# Predictions of a model fitted to DFT for real and hypothetical materials (not calculations)

Compound  Space group  System  Functional  Workfunction [eV]
ScZr  Cmcm  (041) slab  ML-GGA-PBEsol  3.6
NiGaTi2Si2  P2_1/m  (11-2) slab  ML-r2SCAN+rVV10  4.6